Approximate values: calculated results with some random noise added.

We consider Co(0001) on HfSiO4(101) (zircon structure) (remark: this method failed a lab check: a work of adhesion's change between two substrates), for which the approximate r2SCAN+rVV10 work of separation is 1.98 J/m².
Applied to P on Si's site next to S on O's site in α-quartz SiO2 (P3221), approximate DFT-HSE06 gives the transition level below conduction band (+2/+1) as about 7.87 eV.
Evaluating the transition level above valence band (0/-2) for the complex formed by a N atom occupying an O lattice site and a F atom occupying an O lattice site (N(O)–F(O)) in ferroelectric orthorhombic hafnium(IV) oxide with approximate DFT-HSE06 gives about 5.8 eV.
Turning to the complex formed by interstitial O and a B atom occupying a C lattice site (O(i)–B(C)) in 4H-carborundum, the approximate DFT-HSE06 metastable transition level below conduction band (+1/0) amounts to about 1.31 eV.
This section concerns Ge on La's site next to Y on La's site in hexagonal La2O3 (P-3m1) (remark: Ge_La–Y_La(-1) has rearranged away from the named sites; the host may rearrange around Ge_La–Y_La(-1)), whose transition level above valence band (+1/-1) in approximate DFT-r2SCAN is about 2.46 eV.
